Surrogate-model predictions

rhombohedral LaAlO3, one P atom in place of a host La atom with Ga occupying one Al site as its nearest neighbour; surrogate HSE06; pair binding energy (Ga_Al(0) + P_La(-3) + e⁻ → Ga_Al–P_La(-4)) 0.21 eV
zinc-blende InP in F-43m, Li interstitial next to an extra, interstitial Ni atom; ML-estimated HSE06; binding energy, neutral complex from neutral partners 0.14 eV
α-Al2O3, complex of molybdenum replacing an aluminum atom and a tin atom occupying an aluminum site; ML-predicted HSE06; energy released by the reaction Mo_Al(0) + Sn_Al(+1) → Mo_Al–Sn_Al(+1) 0.14 eV
wurtzite GaN, interstitial Cl atom with Al occupying one Ga site as its nearest neighbour; ML-predicted HSE06; charge-conserving binding energy for Al_Ga(0) + Cl_i(0) → Al_Ga–Cl_i(0) 0.29 eV